# ML estimates for materials that may not exist

[ML-DFT-r2SCAN] ZnPtAg (space group R-3m): rigidity modulus = 41.1 GPa
[ML-r²SCAN+rVV10] Rb7Ag5Cd3Mn2Fe2Se14 (space group Cm): rigidity modulus = 12.0 GPa